Estimates for ideal, clean interfaces

hexagonal C (0001) on β-BiF3 (100)
functional: surrogate r2SCAN+rVV10
remark: this method failed a lab check: work of separation
separation work: 0.3 J m⁻²

rhombohedral Bi4Se3 (0001) on monoclinic In6S7 (100)
functional: surrogate r2SCAN+rVV10
remark: this method failed a lab check: work of separation
separation work: 0.4 J m⁻²

Mo (110) deposited on Y-terminated YB2 (0001) (aluminium diboride structure)
functional: surrogate r2SCAN+rVV10
remark: this method has passed no lab check, and failed one on pairs that react
ideal work of separation (W_sep): 3.2 J m⁻²

orthorhombic YSi (010) on orthorhombic Ru4Si3 (001)
functional: surrogate r2SCAN+rVV10
separation work: 3.4 J m⁻²

rhombohedral Sb (0001) on trigonal IrGe4 (10-10)
functional: surrogate r2SCAN+rVV10
separation work: 0.9 J m⁻²

hexagonal Pt2Ge (11-21) on NaCl-type InTe (110)
functional: surrogate r2SCAN+rVV10
separation work: 1.4 J m⁻²

H-phase Ti2AlN (0001) on cubic Ni3Ge (100)
functional: surrogate r2SCAN+rVV10
separation work: 6.3 J m⁻²

rhombohedral PdCoO2 (01-12) on C15 PrPt2 (111)
functional: surrogate r2SCAN+rVV10
separation work: 3 J m⁻²

WC-type ZrTe (10-10) on body-centered cubic Mo (110)
functional: surrogate r2SCAN+rVV10
separation work: 2 J m⁻²